Calculated results with some random noise added

Task: estimate the approximate HSE06 hybrid DFT result for a pair made of a Ga-on-Ge substitution and a Ga-on-Ge substitution in rutile GeO2 [No. 136].
Answer: trap depth Ec − Et (−1/−2) 2.51 eV